# Machine-learning estimates for real and hypothetical materials (not calculations)

Sr₂Nd₂Mn₃VO₁₂ in R3̄ by ML-r2SCAN+U => bare plasma frequency ω_pl 1.62 eV
iridium scandium silicide IrScSi₂ in Cmcm by ML-r²SCAN => r2SCAN plasma frequency 4.63 eV
Zr3Ir2CuRhAl2 in Amm2 by ML-r²SCAN => bare plasma frequency ω_pl 3.40 eV
BaCaB2Sb2Pt4 in C2/m by ML-r2SCAN+rVV10 => bare plasma frequency ω_pl 3.43 eV
nickel manganese iron telluride NiMnFeTe₃ in P2₁/m by ML-r2SCAN+rVV10 => bare plasma frequency ω_pl 1.89 eV
magnesium titanium sulfide MgTi₄S₈ in P4/mbm by ML-r²SCAN => bare plasma frequency ω_pl 2.19 eV
As₄Ga₂Al in R3̄m by ML-r²SCAN => bare plasma frequency ω_pl 3.41 eV
SrAg2SnSi in I4mm by ML-r²SCAN => bare plasma frequency ω_pl 5.38 eV